Surrogate-model predictions

compound & functional & remark & work of separation [J/m²] \\
\hline
film of PdCoO$_{2}$(01-12) on NdCd(110) & ML-estimated r2SCAN+rVV10 & - & 3.02 \\
film of AlGaAs$_{2}$(100) [zincblende (110)] on InSb(110) & ML-estimated r2SCAN+rVV10 & - & 0.69 \\
film of YScO$_{3}$(110) on Fe$_{2}$O$_{3}$(01-12) & ML-estimated r2SCAN+rVV10 & - & 2.05 \\
Pnma MoGe2(100) on Pm-3n Mo3Si(100) & ML-estimated r2SCAN+rVV10 & - & 3.74 \\
film of Sr$_{3}$SiO(010) on TbN(100) & ML-estimated r2SCAN+rVV10 & - & 0.91 \\
film of TmAu(100) on Ca$_{2}$Si(001) & ML-estimated r2SCAN+rVV10 & this method failed a lab check: work of separation & 1.88 \\
film of Ba$_{2}$PbO$_{4}$(110) on CaPdF$_{6}$(01-12) & ML-estimated r2SCAN+rVV10 & - & 1.02 \\
film of Bi$_{4}$Se$_{3}$(0001) on cubic TaN(100) & ML-estimated r2SCAN+rVV10 & - & 1.01 \\
R-3 Pd20Te7(11-20) on P-3m1 ZrSe2(0001) & ML-estimated r2SCAN+rVV10 & this method failed a lab check: work of separation & 0.69 \\
Pmmn RuB2(110) on Fm-3m Co2FeAl(100) & ML-estimated r2SCAN+rVV10 & - & 4.27 \\
P4/mmm FePt(101) on Pnnm PtGe2(110) & ML-estimated r2SCAN+rVV10 & - & 2.37 \\
Fm-3m Ir(100) on Pnma BaI2(101) & ML-estimated r2SCAN+rVV10 & this method failed a lab check: work of separation & 1 \\
film of PrB$_{6}$(111) on SmSI(0001) & ML-estimated r2SCAN+rVV10 & this method failed a lab check: work of separation & 0.29 \\
film of CsF(100) on CoF$_{2}$(100) & ML-estimated r2SCAN+rVV10 & - & 0.33 \\
orthorhombic Ta5B6(010) on top of rhombohedral BaSnF6(11-20) & ML-estimated r2SCAN+rVV10 & this method failed a lab check: work of separation & 0.45 \\
I4/mmm WSi2(001) on P63/mmc BaAgP(0001) & ML-estimated r2SCAN+rVV10 & this method failed a lab check: work of separation & 0.86 \\
film of NbC(100) on Cu$_{2}$SnTe$_{3}$(010) & ML-estimated r2SCAN+rVV10 & - & 0.71 \\
Ce(111) coating on B-terminated MoB$_{2}$(0001) & ML-estimated r2SCAN+rVV10 & this method has passed no lab check, and failed one on pairs that react & 4.16 \\
film of PbTi$_{3}$O$_{7}$(001) on SrTiN$_{2}$(001) & ML-estimated r2SCAN+rVV10 & - & 1.64 \\
film of Hf(10-10) on Pt$_{3}$Ge(101) & ML-estimated r2SCAN+rVV10 & - & 5.02 \\
P42/mnm IrO2(101) on F-43m NbFeSb(110) & ML-estimated r2SCAN+rVV10 & this method failed a lab check: work of separation & 3.46 \\
Pm-3n Nb3Sn(111) on Fm-3m Pb(111) & ML-estimated r2SCAN+rVV10 & - & 2.16 \\
film of Ru(0001) on CoB(110) & ML-estimated r2SCAN+rVV10 & - & 4.72 \\
Hf(0001) coating on YVO$_{4}$(100) & ML-estimated r2SCAN+rVV10 & this method failed a lab check: a work of adhesion's change between two substrates & 2.37 \\